Crystal & Functional & Result \\
\hline
germanium/Si₀.₇₁₈₇₅Ge₀.₂₈₁₂₅ heterojunction, pseudomorphic on GaAs(001) & ML-HSE06 with spin–orbit coupling & predicted energy gap of Si₀.₇₁₈₇₅Ge₀.₂₈₁₂₅ 0.76 eV \\
In0.5Ga0.5As0.625Sb0.375/GaP on InSb(001) & ML-HSE06 with spin–orbit coupling & predicted energy gap of GaP 0.090 eV \\
In₀.₁₈₇₅Al₀.₃₇₅Ga₀.₄₃₇₅N/In₀.₃₁₂₅Al₀.₄₃₇₅Ga₀.₂₅N heterojunction, pseudomorphic on AlN(0001) & ML-HSE06 with spin–orbit coupling & predicted energy gap of In₀.₃₁₂₅Al₀.₄₃₇₅Ga₀.₂₅N 2.55 eV \\
In₀.₄₃₇₅Ga₀.₅₆₂₅Sb/In₀.₅Al₀.₅As₀.₃₁₂₅Sb₀.₆₈₇₅ heterojunction, pseudomorphic on InP(001) & ML-HSE06 with spin–orbit coupling & predicted energy gap of In₀.₅Al₀.₅As₀.₃₁₂₅Sb₀.₆₈₇₅ 0.91 eV \\
gallium antimonide/In₀.₄₃₇₅Ga₀.₅₆₂₅As₀.₁₂₅Sb₀.₈₇₅ heterojunction, pseudomorphic on In₀.₃₁₂₅Ga₀.₆₈₇₅As₀.₆₂₅P₀.₃₇₅(001) & ML-HSE06 with spin–orbit coupling & predicted energy gap of In₀.₄₃₇₅Ga₀.₅₆₂₅As₀.₁₂₅Sb₀.₈₇₅ 0.262 eV \\
AlAs₀.₈₇₅P₀.₁₂₅/In₀.₂₅Al₀.₇₅As heterojunction, pseudomorphic on InP(001) & ML-HSE06 with spin–orbit coupling & predicted energy gap of In₀.₂₅Al₀.₇₅As 1.77 eV \\
In₀.₃₁₂₅Al₀.₆₈₇₅As₀.₆₈₇₅Sb₀.₃₁₂₅/In₀.₇₅Al₀.₂₅As heterojunction, pseudomorphic on In₀.₅Al₀.₅As(001) & ML-HSE06 with spin–orbit coupling & predicted energy gap of In₀.₇₅Al₀.₂₅As 0.89 eV \\
In₀.₈₁₂₅Ga₀.₁₈₇₅As/In₀.₀₆₂₅Ga₀.₉₃₇₅As₀.₄₃₇₅Sb₀.₅₆₂₅ heterojunction, pseudomorphic on InAs(001) & ML-HSE06 with spin–orbit coupling & predicted energy gap of In₀.₀₆₂₅Ga₀.₉₃₇₅As₀.₄₃₇₅Sb₀.₅₆₂₅ 0.345 eV \\
In₀.₅Al₀.₅As/In₀.₁₈₇₅Al₀.₈₁₂₅As₀.₉₃₇₅Sb₀.₀₆₂₅ heterojunction, pseudomorphic on InP(110) & ML-HSE06 with spin–orbit coupling & predicted energy gap of In₀.₁₈₇₅Al₀.₈₁₂₅As₀.₉₃₇₅Sb₀.₀₆₂₅ 1.70 eV \\
In0.4375Al0.5625As0.8125P0.1875/In0.5Al0.5As on InP(110) & ML-HSE06 with spin–orbit coupling & predicted energy gap of In₀.₅Al₀.₅As 1.42 eV \\
Al₀.₁₂₅Ga₀.₈₇₅Sb/In₀.₀₆₂₅Al₀.₉₃₇₅As heterojunction, pseudomorphic on InP(001) & ML-HSE06 with spin–orbit coupling & predicted energy gap of In₀.₀₆₂₅Al₀.₉₃₇₅As 1.68 eV \\
CdS₀.₅₆₂₅Se₀.₄₃₇₅/magnesium sulfide heterojunction, pseudomorphic on GaP₀.₅Sb₀.₅(001) & ML-HSE06 with spin–orbit coupling & predicted energy gap of MgS 4.45 eV \\
Al₀.₃₇₅Ga₀.₆₂₅As₀.₂₅Sb₀.₇₅/In₀.₁₂₅Al₀.₆₂₅Ga₀.₂₅Sb heterojunction, pseudomorphic on AlSb(001) & ML-HSE06 with spin–orbit coupling & predicted energy gap of In₀.₁₂₅Al₀.₆₂₅Ga₀.₂₅Sb 1.29 eV \\
In₀.₈₁₂₅Ga₀.₁₈₇₅As/cadmium sulfide heterojunction, pseudomorphic on InP(001) & ML-HSE06 with spin–orbit coupling & predicted energy gap of CdS 2.08 eV \\
In₀.₃₁₂₅Al₀.₅Ga₀.₁₈₇₅N/In₀.₁₈₇₅Al₀.₆₂₅Ga₀.₁₈₇₅N heterojunction, pseudomorphic on GaN(0001) & ML-HSE06 with spin–orbit coupling & predicted energy gap of In₀.₁₈₇₅Al₀.₆₂₅Ga₀.₁₈₇₅N 3.63 eV \\
In₀.₆₂₅Al₀.₃₇₅As₀.₆₈₇₅Sb₀.₃₁₂₅/In₀.₆₂₅Ga₀.₃₇₅As₀.₅₆₂₅Sb₀.₄₃₇₅ heterojunction, pseudomorphic on In₀.₉₃₇₅Al₀.₀₆₂₅As(001) & ML-HSE06 with spin–orbit coupling & predicted energy gap of In₀.₆₂₅Ga₀.₃₇₅As₀.₅₆₂₅Sb₀.₄₃₇₅ 0.205 eV \\
Si₀.₅Ge₀.₅/Si₀.₉₆₈₇₅Sn₀.₀₃₁₂₅ heterojunction, pseudomorphic on Al₀.₉₃₇₅Ga₀.₀₆₂₅As(110) & ML-HSE06 with spin–orbit coupling & predicted energy gap of Si₀.₉₆₈₇₅Sn₀.₀₃₁₂₅ 0.81 eV \\
Al0.625Ga0.375As0.0625Sb0.9375/Zn0.4375Mg0.5625S0.9375Te0.0625 on In0.875Ga0.125As(001) & ML-HSE06 with spin–orbit coupling & predicted energy gap of Zn₀.₄₃₇₅Mg₀.₅₆₂₅S₀.₉₃₇₅Te₀.₀₆₂₅ 2.12 eV \\
In₀.₂₅Ga₀.₇₅As₀.₁₂₅Sb₀.₈₇₅/In₀.₅Ga₀.₅As heterojunction, pseudomorphic on In₀.₅Al₀.₅As(001) & ML-HSE06 with spin–orbit coupling & predicted energy gap of In₀.₅Ga₀.₅As 0.66 eV \\
InAs0.625P0.375/In0.875Ga0.125As on In0.5Al0.5P(001) & ML-HSE06 with spin–orbit coupling & predicted energy gap of In₀.₈₇₅Ga₀.₁₂₅As 0.391 eV \\
Al₀.₄₃₇₅Ga₀.₅₆₂₅As/AlAs₀.₀₆₂₅P₀.₉₃₇₅ heterojunction, pseudomorphic on GaAs(001) & ML-HSE06 with spin–orbit coupling & predicted energy gap of AlAs₀.₀₆₂₅P₀.₉₃₇₅ 1.87 eV \\
Si₀.₇₁₈₇₅Ge₀.₁₅₆₂₅Sn₀.₁₂₅/Si₀.₇₁₈₇₅Ge₀.₁₈₇₅Sn₀.₀₉₃₇₅ heterojunction, pseudomorphic on Si₀.₆₂₅Ge₀.₃₇₅(001) & ML-HSE06 with spin–orbit coupling & predicted energy gap of Si₀.₇₁₈₇₅Ge₀.₁₈₇₅Sn₀.₀₉₃₇₅ 0.77 eV \\
Si0.125Ge0.875/In0.5625Al0.1875Ga0.25As on Ge(110) & ML-HSE06 with spin–orbit coupling & predicted energy gap of In₀.₅₆₂₅Al₀.₁₈₇₅Ga₀.₂₅As 0.96 eV \\
cadmium telluride/MgS₀.₃₁₂₅Te₀.₆₈₇₅ heterojunction, pseudomorphic on InAs₀.₈₇₅Sb₀.₁₂₅(001) & ML-HSE06 with spin–orbit coupling & predicted energy gap of MgS₀.₃₁₂₅Te₀.₆₈₇₅ 2.80 eV \\
ZnS₀.₁₂₅Se₀.₈₇₅/In₀.₆₂₅Al₀.₃₇₅P heterojunction, pseudomorphic on GaAs(001) & ML-HSE06 with spin–orbit coupling & predicted energy gap of In₀.₆₂₅Al₀.₃₇₅P 2.21 eV \\
Cd₀.₄₃₇₅Mg₀.₅₆₂₅S/germanium heterojunction, pseudomorphic on GaAs(001) & ML-HSE06 with spin–orbit coupling & predicted energy gap of Ge 0.73 eV \\
In₀.₃₇₅Al₀.₃₁₂₅Ga₀.₃₁₂₅P/In₀.₀₆₂₅Al₀.₄₃₇₅Ga₀.₅As₀.₃₇₅P₀.₆₂₅ heterojunction, pseudomorphic on AlAs(110) & ML-HSE06 with spin–orbit coupling & predicted energy gap of In₀.₀₆₂₅Al₀.₄₃₇₅Ga₀.₅As₀.₃₇₅P₀.₆₂₅ 1.95 eV \\
Zn₀.₇₅Mg₀.₂₅Se/In₀.₈₁₂₅Al₀.₁₈₇₅As₀.₇₅Sb₀.₂₅ heterojunction, pseudomorphic on GaAs(001) & ML-HSE06 with spin–orbit coupling & predicted energy gap of In₀.₈₁₂₅Al₀.₁₈₇₅As₀.₇₅Sb₀.₂₅ 0.484 eV \\
MgS₀.₁₈₇₅Se₀.₈₁₂₅/Hg₀.₆₈₇₅Cd₀.₃₁₂₅S heterojunction, pseudomorphic on InP(001) & ML-HSE06 with spin–orbit coupling & predicted energy gap of Hg₀.₆₈₇₅Cd₀.₃₁₂₅S 0.80 eV \\
Cd₀.₉₃₇₅Mg₀.₀₆₂₅S₀.₈₇₅Te₀.₁₂₅/Mg₀.₁₈₇₅Hg₀.₈₁₂₅S₀.₃₇₅Se₀.₆₂₅ heterojunction, pseudomorphic on ZnS₀.₁₂₅Se₀.₈₇₅(001) & ML-HSE06 with spin–orbit coupling & predicted energy gap of Mg₀.₁₈₇₅Hg₀.₈₁₂₅S₀.₃₇₅Se₀.₆₂₅ 0.599 eV \\
In₀.₁₂₅Al₀.₈₇₅N/Al₀.₈₁₂₅Ga₀.₁₈₇₅N heterojunction, pseudomorphic on GaN(0001) & ML-HSE06 with spin–orbit coupling & predicted energy gap of Al₀.₈₁₂₅Ga₀.₁₈₇₅N 4.58 eV \\
gallium arsenide/In₀.₈₇₅Ga₀.₁₂₅P₀.₄₃₇₅Sb₀.₅₆₂₅ heterojunction, pseudomorphic on In₀.₁₂₅Ga₀.₈₇₅As(110) & ML-HSE06 with spin–orbit coupling & predicted energy gap of In₀.₈₇₅Ga₀.₁₂₅P₀.₄₃₇₅Sb₀.₅₆₂₅ 0.344 eV \\